Estimates from a network trained on simulations for known or invented materials (not first-principles results)

compound  space group  system  functional  remark  result
orthorhombic KNbTeO6(301) slab  Imma  -  ML-DFT-r2SCAN  -  surface formation energy 1.1 J/m^2
orthorhombic AuAlS2  Ibam  Pm_Au, in the growth limit that most favours this defect  ML-r²SCAN+rVV10 with HSE06 band edges  further charges may be stable  midgap formation energy 3.3 eV
tetragonal LaMnC(001) slab  P4/nmm  -  an ML model of the study of adsorption in HSE06 (starting from r²SCAN's structures)  -  E_ads(H) from HSE06 -0.8 eV
bilayer AcOBr  -  -  ML-r²SCAN+rVV10  this method failed a lab check  interfacial work of separation 0.35 J/m^2
P4/nmm BiOF(001) on I-42d CuGaS2(110)  -  -  ML-r²SCAN+rVV10 with HSE06 band edges  -  VBO (film relative to the substrate) -2.8 eV
orthorhombic dicobalt silicide  Pnma  Co_Si–Si_Co double antisite, charge: 0  ML-DFT-r2SCAN  -  E_f (close antisite pair) 1.6 eV
InP(110) (F-43m) covered by RuSi(100) (P213)  -  -  ML-r²SCAN+rVV10 with HSE06 band edges  -  VBO (film relative to the substrate) 0.7 eV
hexagonal tellurium trioxide  P6/mmm  -  ML-DFT-HSE06  -  predicted band-gap energy 2.3 eV